Machine-learning estimates, not calculations

At the ML-predicted r2SCAN+rVV10 level, Pd(111)/B-ended TaB2(0001) (remark: this method has passed no lab check, and failed one on pairs that react) shows a work of separation of 3.9 J m⁻².

According to ML-predicted r2SCAN+rVV10, cubic Ag2O(100) covered by tetragonal NbP(001) (remark: this method failed a lab check: work of separation) has a work of separation of 4.5 J m⁻².

According to ML-predicted r2SCAN+rVV10, monoclinic Ga2O3(100) covered by orthorhombic FeAl3Si2(001) (remark: this method failed a lab check: work of separation) has a work of separation of 1.5 J m⁻².

According to ML-predicted r2SCAN+rVV10, Fm-3m InTe(110) on Pa-3 PtAs2(100) (remark: this method failed a lab check: work of separation) has a work of separation of 1.1 J m⁻².

At the ML-predicted r2SCAN+rVV10 level, CuZn(110)/N-ended Ti3AlN(111) (remark: this method has passed no lab check, and failed one on pairs that react) shows a work of separation of 2.3 J m⁻².

According to ML-predicted r2SCAN+rVV10, Fm-3m LaTe(100) on I41/amd LuVO4(110) (remark: this method failed a lab check: work of separation) has a work of separation of 1.1 J m⁻².

At the ML-predicted r2SCAN+rVV10 level, Cmcm TiSi2(010) on R-3m B(01-12) (remark: this method failed a lab check: work of separation) shows a work of separation of 4.2 J m⁻².

According to ML-predicted r2SCAN+rVV10, Pmmn Cu3Al(100) on R-3m Ti5Al2C3(0001) has a work of separation of 4 J m⁻².

According to ML-predicted r2SCAN+rVV10, hexagonal Be(10-10) covered by monoclinic Pt6Si5(001) has a work of separation of 3.5 J m⁻².

According to ML-predicted r2SCAN+rVV10, orthorhombic SrCaGe(100) covered by hexagonal Pt2Si3(0001) (remark: this method failed a lab check: work of separation) has a work of separation of 1.8 J m⁻².

According to ML-predicted r2SCAN+rVV10, P63/mmc La(0001) on I41/amd ScVO4(101) (remark: this method failed a lab check: work of separation) has a work of separation of 2.1 J m⁻².

According to ML-predicted r2SCAN+rVV10, cubic Ge(110) covered by orthorhombic FeAl6(001) (remark: this method failed a lab check: work of separation) has a work of separation of 1.8 J m⁻².

At the ML-predicted r2SCAN+rVV10 level, trigonal Ni2In3(0001) covered by tetragonal Sn(100) shows a work of separation of 1.5 J m⁻².

At the ML-predicted r2SCAN+rVV10 level, cubic KCl(100) covered by tetragonal W2B(101) (remark: this method failed a lab check: work of separation) shows a work of separation of 0.5 J m⁻².

According to ML-predicted r2SCAN+rVV10, P6422 TaSi2(0001) on Pnma BaCu2Se2(001) (remark: this method failed a lab check: work of separation) has a work of separation of 2.3 J m⁻².

At the ML-predicted r2SCAN+rVV10 level, rutile IrO2(101) covered by orthorhombic YGe(001) shows a work of separation of 3.2 J m⁻².

At the ML-predicted r2SCAN+rVV10 level, cubic KBr(100) covered by hexagonal CdSe(11-20) shows a work of separation of 0.2 J m⁻².

According to ML-predicted r2SCAN+rVV10, Fm-3m HoS(100) on Fm-3m NaCl(110) (remark: this method failed a lab check: work of separation) has a work of separation of 0.6 J m⁻².

According to ML-predicted r2SCAN+rVV10, cubic NdB6(111) covered by orthorhombic Pd2B(101) has a work of separation of 2.2 J m⁻².

According to ML-predicted r2SCAN+rVV10, hexagonal NbN(10-10) covered by monoclinic TiO(001) has a work of separation of 2.9 J m⁻².

According to ML-predicted r2SCAN+rVV10, P-6m2 MoP(0001) on R-3 ZnPdF6(0001) (remark: this method failed a lab check: work of separation) has a work of separation of 4.9 J m⁻².

At the ML-predicted r2SCAN+rVV10 level, Pb(001)/Mo2N(101) (remark: this method has passed no lab check, and failed one on pairs that react) shows a work of separation of 1.7 J m⁻².

At the ML-predicted r2SCAN+rVV10 level, cubic MgSe2(100) covered by cubic PmPo(100) (remark: this method failed a lab check: work of separation) shows a work of separation of 1.1 J m⁻².

According to ML-predicted r2SCAN+rVV10, P-3m1 Ni2In3(10-10) on Im-3m K(100) has a work of separation of 1.1 J m⁻².

According to ML-predicted r2SCAN+rVV10, orthorhombic Cu2SnTe3(010) covered by cubic YIr2(110) has a work of separation of 2.4 J m⁻².

According to ML-predicted r2SCAN+rVV10, face-centered cubic Ag(100) covered by hexagonal AuSn(10-10) has a work of separation of 1.6 J m⁻².

According to ML-predicted r2SCAN+rVV10, Cmcm CrB(021) on Fm-3m Cu(100) has a work of separation of 4.1 J m⁻².

At the ML-predicted r2SCAN+rVV10 level, monoclinic ZrS3(001) covered by NaCl-type NaH(100) shows a work of separation of 0.3 J m⁻².

At the ML-predicted r2SCAN+rVV10 level, tetragonal RbAlF4(100) covered by orthorhombic FeB(001) (remark: this method failed a lab check: work of separation) shows a work of separation of 0.4 J m⁻².

At the ML-predicted r2SCAN+rVV10 level, Pm-3m NbIr3(100) on Fm-3m Pd(111) shows a work of separation of 5.3 J m⁻².

According to ML-predicted r2SCAN+rVV10, α-W(110) covered by cubic LuPd(110) has a work of separation of 3.6 J m⁻².

According to ML-predicted r2SCAN+rVV10, cubic ZnSe(110) covered by cubic AuZn(110) (remark: this method failed a lab check: work of separation) has a work of separation of 0.9 J m⁻².